Read every value below as a machine-learned estimate of what the stated method would give, not as a calculation or measurement. Some random noise has been added.

For a layer of Pd(111) on a substrate of polar orthorhombic hafnia-type HfO2(210) with 0.19 ML of Cr sandwiched between them (remark: not checked against measurements), the surrogate DFT-r2SCAN work of adhesion (energy per area to part the interface into relaxed surfaces, leaving the impurity where the energy is lower) is 1.11 J m-2.
If surrogate r2SCAN+rVV10 is used for RuO2(100) covered first with an amount of S equivalent to 0.18 ML and then with Ni(111) (remark: this method has passed no lab check, and failed one on pairs that react), the resulting work of separation (relaxed, with the impurity staying on whichever surface gives the lower energy) is 1.4 J m-2.
The surrogate DFT-r2SCAN relaxed separation work for the RuAl(110)/W2C(111) interface after the addition of 2.7e14 atoms/cm² of B (remark: not checked against measurements) is 3.6 J m-2.
With surrogate r2SCAN+rVV10, the interfacial work of separation (both surfaces relaxed, impurity retained by the one that binds it more strongly) for the Tl(0001)/B-terminated TaB2(0001) interface with O at a dose of 1.3e15 cm^-2 (remark: this method has passed no lab check, and failed one on pairs that react) is about 0.9 J m-2.
As for Ta(110) on MgO(110) with Mn at 1.00 monolayer coverage between them (remark: not checked against measurements), the relaxed work of adhesion with surrogate DFT-r2SCAN comes out at about 2.4 J m-2.
According to surrogate r2SCAN+rVV10, the interfacial work of separation for Ir(111) bonded to Ti-terminated Ti2AlN(0001) with H impurities at 1.3e15 cm⁻² in between (remark: this method has passed no lab check, and failed one on pairs that react) equals 2.48 J m-2.
If you need the relaxed film-substrate work of separation for W(110) on Nb2O5(111) with F at a coverage of 1/2 ML trapped beneath the film (remark: this method failed a lab check: a work of adhesion's change between two substrates), surrogate r2SCAN+rVV10 gives about 0.90 J m-2.
Note on baddeleyite-type ZrO2(001) covered first with B at 0.60 monolayer coverage and then with Ni(111) (remark: not checked against measurements): separation energy per unit area (after relaxation, impurity kept on the side that minimizes the energy) with surrogate DFT-r2SCAN is about 1.7 J m-2.
This section concerns the TiN(001)/LaAlO3(11-20) interface after the addition of 3.7e14 F atoms per square centimetre (remark: not checked against measurements), whose separation energy per unit area (after relaxation, impurity kept on the side that minimizes the energy) in surrogate DFT-r2SCAN is 1.5 J m-2.
The surrogate DFT-r2SCAN data give the relaxed work of separation for the Sr(111)/W-terminated WC(0001) junction incorporating H at 10.3 atoms per nm² (remark: not checked against measurements) as about 1.5 J m-2.
Density functional theory with surrogate r2SCAN+rVV10 puts the interfacial work of separation for Re(0001) on Mo2C(111) with 2/3 ML of B trapped beneath the film (remark: this method has passed no lab check, and failed one on pairs that react) at about 4.6 J m-2.
